Estimates only: a machine-learned model predicted what each named method would give, and no value below is a calculation or measurement. Some random noise has been added.

The estimated HSE06 value of the binding energy (neutral pair relative to its separate neutral parts, positive if bound) for silicon containing interstitial N and the Zr_Si substitutional defect as nearest neighbours is 1.9 eV.
Evaluating the pair binding strength (energy by which the neutral pair lies below its separate neutral constituents) for a single Zn interstitial in the first coordination shell of Ag at an interstitial site in silicon with estimated HSE06 gives about 0.73 eV.
Question: For a single N2Bi2V defect in silicon (remark: all defects neutral), what is the total vacancy-dopant binding energy in estimated HSE06? Answer: 8.7 eV.
Checked the estimated HSE06 total binding energy (fully separated minus clustered, neutral charge states throughout) for a monovacancy with two Mg and one Te substituted in its first shell in silicon and got 6.7 eV.
For the complex formed when an interstitial Mn atom joins a single AsV defect in Si (Fd-3m), the neutral-interstitial binding energy expected from estimated HSE06 is 3.5 eV.
The value we adopt for the estimated HSE06 defect binding energy (pair and separate parts all uncharged, positive means bound) of Zr substituting for Ge and W on a host lattice site in adjacent positions in the Ge (Fd-3m) lattice is 1.6 eV.
The interstitial trapping energy (energy before capture minus energy after, neutral charge states throughout) that estimated HSE06 assigns to a vacant site bordered by one Se in substitutional positions in Si after capturing the H interstitial is 2.6 eV.
Note that the estimated HSE06 pair binding energy (energy of the isolated neutral defects minus that of the neutral pair) for interstitial Zr in the first coordination shell of a vacancy left by a missing Ge atom in SiGe (F-43m) is 2.6 eV.
The binding energy (energy released when two neutral defects form a neutral pair) that estimated HSE06 assigns to Fe substituting for Ge and interstitial N side by side in germanium is 1.9 eV.
The table lists the estimated HSE06 pairing energy (isolated neutral defects minus neutral pair, positive if bound) for a complex of Ca on a host lattice site and an interstitial Ru atom at nearest-neighbour separation in germanium as 1.99 eV.
For reference, the estimated HSE06 sequential binding energy (energy with which the preformed neutral cluster holds one further neutral interstitial) for the Nb_i defect trapped by a complex of one vacancy and one Zn on adjoining lattice sites in Si (Fd-3m) is about 3.03 eV.
For Fe occupying one Ge site paired with the Ta-on-Ge substitution at nearest-neighbour distance in germanium, the pair binding energy (neutral charge states, negative if unbound) at the estimated HSE06 level of theory is 1.7 eV.
The interstitial binding energy (relative to the existing neutral cluster and a distant neutral interstitial, positive if bound) obtained with estimated HSE06 for a single Zr interstitial attached to a dopant-vacancy complex of composition Al2V in silicon is 1.7 eV.
Estimated HSE06 predicts the complex binding energy (sum of the two neutral formation energies minus that of the neutral pair) for Ca on the Ge sublattice and the Sc interstitial in adjacent positions in the SiGe, ordered as zinc blende (the real alloy is random) lattice to be 3.1 eV.
In estimated HSE06, the defect-defect binding energy associated with one Se atom in place of a host Si atom in the first coordination shell of Sr substituting for Si in SiGe (F-43m) (remark: all defects neutral) is 2.1 eV.
